# Learned estimates of DFT results for real and hypothetical materials

When Ce6Rb2SiO15 (space group Pbcm, orthorhombic) is calculated with ML-r2SCANh, the total (electronic + ionic) dielectric constant is 20.